compound, method, remark, W_sep [J/m2]
lithium iodide (110) (Fm-3m) deposited on silicon carbide (110) (F-43m), ML-r2SCAN+rVV10, this method failed a lab check, 0.91
nickel antimonide (10-11) (P63/mmc) deposited on cadmium selenide (110) (F-43m), ML-r2SCAN+rVV10, this method failed a lab check, 1.12
strontium fluoride (110) (Fm-3m) deposited on thorium mononitride (100) (Fm-3m), ML-r2SCAN+rVV10, this method failed a lab check, 0.98
V3S(110) (I-42m) deposited on MgO2H2(0001) (P-3m1), ML-r2SCAN+rVV10, this method failed a lab check, 0.65
La2TiO5(001) (Pnma) deposited on strontium bismuth tantalate (100) (Cmc21), ML-r2SCAN+rVV10, this method failed a lab check, 1.52
P-3m1 SrZn2P2(10-11) on I-42m Zr3GeO8(001), ML-r2SCAN+rVV10, this method failed a lab check, 0.71
"P63/mmc Tc(0001) on R-3m Bi2Te2Se(0001), fit 2", ML-r2SCAN+rVV10, this method failed a lab check, 1.47
LaPd3(100) (Pm-3m) deposited on zinc germanium arsenide (110) (I-42d), ML-r2SCAN+rVV10, this method failed a lab check, 2.35
InGaO3(0001) (P63/mmc) deposited on Ti2Se(100) (Pnnm), ML-r2SCAN+rVV10, this method failed a lab check, 3.38
Pm-3m LaAlO3(110) on Fm-3m Li2O(111), ML-r2SCAN+rVV10, this method failed a lab check, 0.63
Fm-3m K2PdCl6(111) on F-43m ZnTe(110), ML-r2SCAN+rVV10, this method failed a lab check, 0.30
molybdenum phosphide (0001) (P-6m2) deposited on zinc sulfide (110) (F-43m), ML-r2SCAN+rVV10, this method failed a lab check, 2.44
"magnesium sulfide (100) (Fm-3m) deposited on tin dioxide (110) (P42/mnm), fit 2", ML-r2SCAN+rVV10, this method failed a lab check, 0.76
I4/mmm NbPd3(001) on I-42d AgAlTe2(110), ML-r2SCAN+rVV10, this method failed a lab check, 2.20
CuAl(001) (C2/m) deposited on ditellurium pentoxide (001) (P21), ML-r2SCAN+rVV10, this method failed a lab check, 2.32
lanthanum stannate (100) (Fd-3m) deposited on scandium tantalate (110) (P2/c), ML-r2SCAN+rVV10, this method failed a lab check, 1.95